compound; symmetry; case; theory; remark; result
cubic PdCu₃(110) on tetragonal AgYTe₂(100); -; -; ML-r²SCAN+rVV10 with HSE06 band edges; this method failed a lab check; electron barrier height 0.91 eV
film of NbRh₃ on 6H-SiC(0001̄); -; -; ML-r²SCAN; -; areal energy density of the interface 0.84 J/m^2
Ga₄Y₂Sr₆O₁₅; C2; Li_Sr defect; ML-HSE; further charges may be stable; (0/1+) donor level above the valence band 0.48 eV
TlFeTe2; I-42d; -; ML-r²SCAN+rVV10 and HSE06; -; static εr 19.8
CH10RhFN2O6P2; Cmcm; O on F's site; ML-r²SCAN+rVV10 with HSE06 band edges; further charges may be stable; (0/1+) donor level above the valence band 0.24 eV
amorphous Hf0.86Al0.14O1.501N0.286; -; -; ML-r²SCAN+rVV10; a learned potential made the glass; mass density ρm 9.07 g/cm^3
Rb₂Se₂O₇; P2₁; (001) face; ML-r²SCAN; -; VBM depth below vacuum 7.05 eV
WSrSiN₄; Pca2₁; (010) face; ML-r²SCAN; -; E_surf 1.13 J/m^2
Ga₄Ru₄Ba₃; I4̄3m; -; ML-r²SCAN; -; incompressibility 81 GPa
InAl₉Lu₂O₁₈; Fddd; -; ML-r²SCAN; -; static εr 12.4
iron disulphide; Pnnm; -; ML-HSE; -; estimated E_gap 2.21 eV
Zn₂Mg₃Li₇Cs₃H₂₀; P4/nmm; -; ML-HSE; -; clamped-ion dielectric permittivity ε(∞) 3.33
a-In₂₀.₈Ge₁₁.₃Sc₃.₄Al₂.₃O₆₂.₃; -; -; ML-r²SCAN+rVV10; a learned potential made the glass; Young's modulus of elasticity 102 GPa
4H SiC(112̄0) with a cubic HfB₁₂(100) overlayer; -; -; ML-r²SCAN+rVV10; this method failed a lab check; ideal work of separation 4.01 J/m^2
SrIrZn2; Pmm2; -; ML-r²SCAN; -; r2SCAN plasma frequency 4.21 eV
interface between Ca(111) and CrB-structured TaB(101); -; -; ML-r²SCAN+rVV10; this method failed a lab check; ideal work of separation 2.26 J/m^2
tungsten-aluminum-magnesium amorphous alloy (71 at.% W, 24 at.% Al and 5 at.% Mg); -; -; ML-r²SCAN; a learned potential made the glass; ΔEf 0.30 eV atom⁻¹
BeZn₃Se₄; R3m; -; ML-DD-RSH-CAM with spin-orbit coupling; -; estimated E_gap 3.24 eV
PtSi15C16; Cm; -; ML-r²SCANh; -; clamped-ion dielectric permittivity ε(∞) 7.27
R-3m MgAl2Se4(0001) on F-43m BP(100); -; -; ML-r²SCAN+rVV10; this method failed a lab check; ideal work of separation 0.27 J/m^2
amorphous Si58Y37Al5 oxynitride with 43% N; -; -; ML-r²SCAN+rVV10; a learned potential made the glass; mass density ρm 3.84 g/cm^3
C15 LuIr₂(111) on C-type Lu₂O₃(110); -; -; ML-r²SCAN+rVV10 with HSE06 band edges; this method failed a lab check; electron barrier height 1.59 eV
LiBiO3; R3c; -; ML-HSE; -; estimated E_gap 1.81 eV
Be2TaN3; Cc; -; ML-r²SCAN; -; direction-averaged coefficient of linear thermal expansion (CLTE) at room temperature 5.1 ppm/K
ZrP3W2O15; P4/n; (001) surface; ML-r²SCAN+rVV10; -; E_surf 0.66 J/m^2
In₃AuIr; P2; -; ML-r²SCAN; -; plasma energy ħω_p 3.99 eV
TaNb3Cd4O14; I-42d; Nb on O's site; ML-HSE; further charges may be stable; (1−/0) acceptor level above the valence band 3.25 eV
amorphous Al74W20Si6 oxynitride with 6% N; -; -; ML-r²SCAN+rVV10; a learned potential made the glass; Young's modulus of elasticity 116 GPa
La₂CaO₄; Pnma; V_O defect, at the allowed chemical potentials that minimize its formation energy; ML-r²SCAN with HSE06 band edges; further charges may be stable; defect formation enthalpy with the Fermi energy at midgap -1.76 eV
R-3m RbHoS2(10-14) on Fm-3m CsH(100); -; -; ML-r²SCAN+rVV10; this method failed a lab check; ideal work of separation 0.48 J/m^2
Bi₂SnPd₅; I4/mmm; -; ML-HSE; -; estimated E_gap 0.00 eV
HgCaPF; P4/nmm; -; ML-r²SCAN; -; clamped-ion dielectric permittivity ε(∞) 8.1